# Values estimated by a neural network for possibly hypothetical materials (not calculations)

## Ga₀.₈₁₂₅In₀.₁₈₇₅As/Hg₀.₂₅Zn₀.₇₅S₀.₅Se₀.₅, strained to GaAs (110)
ML-HSE06 with spin–orbit coupling results
predicted energy gap of In₀.₁₈₇₅Ga₀.₈₁₂₅As: 1.06 eV

## In₀.₅Ga₀.₅As₀.₁₂₅P₀.₈₇₅/Ga₀.₄₃₇₅In₀.₅₆₂₅Sb, strained to In₀.₅₆₂₅Ga₀.₄₃₇₅As (001)
ML-HSE06 with spin–orbit coupling results
predicted energy gap of In₀.₅Ga₀.₅As₀.₁₂₅P₀.₈₇₅: 1.20 eV

## GaSb/Al₀.₃₇₅Ga₀.₆₂₅As₀.₀₆₂₅Sb₀.₉₃₇₅, strained to AlP (001)
ML-HSE06 with spin–orbit coupling results
predicted energy gap of GaSb: 0.353 eV

## In₀.₂₅Ga₀.₇₅As₀.₃₁₂₅Sb₀.₆₈₇₅/InP₀.₁₂₅As₀.₈₇₅, strained to InAs (001)
ML-HSE06 with spin–orbit coupling results
predicted energy gap of In₀.₂₅Ga₀.₇₅As₀.₃₁₂₅Sb₀.₆₈₇₅: 0.309 eV

## AlP₀.₅₆₂₅As₀.₄₃₇₅/Sn₀.₁₂₅Si₀.₈₇₅, strained to In₀.₁₈₇₅Al₀.₈₁₂₅P (001)
ML-HSE06 with spin–orbit coupling results
predicted energy gap of AlAs₀.₄₃₇₅P₀.₅₆₂₅: 1.98 eV

## Hg₀.₃₁₂₅Zn₀.₄₃₇₅Cd₀.₂₅Se₀.₆₂₅Te₀.₃₇₅/Ga₀.₈₁₂₅In₀.₁₈₇₅Sb, strained to In₀.₂₅Al₀.₇₅As₀.₂₅Sb₀.₇₅ (001)
ML-HSE06 with spin–orbit coupling results
predicted energy gap of Hg₀.₃₁₂₅Zn₀.₄₃₇₅Cd₀.₂₅Se₀.₆₂₅Te₀.₃₇₅: 0.75 eV

## Si0.625Ge0.375/Si0.96875Ge0.03125 on Ge(001)
ML-HSE06 with spin–orbit coupling results
predicted energy gap of Si₀.₆₂₅Ge₀.₃₇₅: 0.59 eV

## Al₀.₈₇₅In₀.₁₂₅N/In₀.₂₅Al₀.₅₆₂₅Ga₀.₁₈₇₅N, strained to GaN (0001)
ML-HSE06 with spin–orbit coupling results
predicted energy gap of In₀.₁₂₅Al₀.₈₇₅N: 4.37 eV

## Ge/In₀.₆₂₅Al₀.₃₇₅As₀.₉₃₇₅P₀.₀₆₂₅, strained to InP (001)
ML-HSE06 with spin–orbit coupling results
predicted energy gap of Ge: 0.293 eV

## CdTe₀.₆₈₇₅S₀.₃₁₂₅/AlSb, strained to InAs (001)
ML-HSE06 with spin–orbit coupling results
predicted energy gap of CdS₀.₃₁₂₅Te₀.₆₈₇₅: 1.05 eV

## Hg0.1875Cd0.8125S/In0.875Al0.125P on AlP0.8125Sb0.1875(001)
ML-HSE06 with spin–orbit coupling results
predicted energy gap of Hg₀.₁₈₇₅Cd₀.₈₁₂₅S: 1.68 eV

## Ga₀.₈₇₅In₀.₁₂₅As/Ga₀.₁₂₅In₀.₈₇₅As, strained to Al₀.₅₆₂₅Ga₀.₄₃₇₅P (001)
ML-HSE06 with spin–orbit coupling results
predicted energy gap of In₀.₁₂₅Ga₀.₈₇₅As: 1.15 eV

## Al0.5625Ga0.4375P0.25Sb0.75/In0.875Ga0.125As0.6875P0.3125 on Ge(110)
ML-HSE06 with spin–orbit coupling results
predicted energy gap of Al₀.₅₆₂₅Ga₀.₄₃₇₅P₀.₂₅Sb₀.₇₅: 0.66 eV

## Ga₀.₅In₀.₅P/AlP, strained to In₀.₅Ga₀.₅P (001)
ML-HSE06 with spin–orbit coupling results
predicted energy gap of In₀.₅Ga₀.₅P: 1.94 eV

## Ge₀.₇₁₈₇₅Si₀.₂₈₁₂₅/Ga₀.₅Al₀.₅As, strained to In₀.₅₆₂₅Al₀.₄₃₇₅P (001)
ML-HSE06 with spin–orbit coupling results
predicted energy gap of Si₀.₂₈₁₂₅Ge₀.₇₁₈₇₅: 0.78 eV

## Zn₀.₆₈₇₅Hg₀.₃₁₂₅Te/Zn₀.₃₁₂₅Mg₀.₆₈₇₅S₀.₂₅Se₀.₇₅, strained to ZnTe (001)
ML-HSE06 with spin–orbit coupling results
predicted energy gap of Hg₀.₃₁₂₅Zn₀.₆₈₇₅Te: 1.10 eV